Estimates, from a fitted model

Columns: ML-estimated bandgap [electronvolts]; ML-estimated formation enthalpy per atom [eV per atom]; ML-estimated ε_0; ML-estimated Debye temperature [K]
Nd<sub>0.25</sub>La<sub>0.75</sub>BiS<sub>2</sub>O 1.01, -1.9, 70, 225
Ag<sub>0.45</sub>Cu<sub>2.55</sub>PS<sub>4</sub> (Pmn2<sub>1</sub>, orthorhombic) 2.34, -0.36, 9.2, 317
Tl2Cs2SnS4 2.54, -0.9, 11.9, 131
Zn<sub>3</sub>SeO<sub>6</sub> 3.91, -1.5, 10.0, 367
Nd<sub>6</sub>MoO<sub>12</sub> 3.00, -3.4, 25.0, 393
Cs<sub>0.27</sub>Rb<sub>0.73</sub>SnI<sub>3</sub> 1.51, -1.0, 22.9, 115
Cs<sub>0.32</sub>Rb<sub>3.68</sub>Bi<sub>2</sub>CuCl<sub>12</sub> 2.01, -1.6, 8.4, 155
RbInO<sub>2</sub> 3.63, -1.8, 11.1, 358
Rb<sub>2</sub>Sn<sub>2</sub>Hg<sub>3</sub>S<sub>6.8</sub>O<sub>1.2</sub> 2.45, -0.73, 12.0, 157
Ba<sub>0.95</sub>Pb<sub>0.05</sub>B<sub>2</sub>O<sub>4</sub> 5.22, -2.9, 7.6, 284
Sm(FeS<sub>2</sub>)<sub>3</sub> 0.44, -1.0, 18.7, 304
Na<sub>5</sub>MnAlTeSe<sub>4</sub> 2.57, -1.2, 8.6, 204
Hf<sub>0.7</sub>Ti<sub>0.3</sub>Se<sub>2</sub> 0.44, -1.4, 53, 199
Li2Eu0.7Ba0.3SnS4 2.20, -1.5, 11.3, 274
AsSeI<sub>0.75</sub>F<sub>0.25</sub> 1.73, -0.30, 23.2, 150
CuBi(PS<sub>3</sub>)<sub>2</sub> 1.48, -0.33, 17.3, 233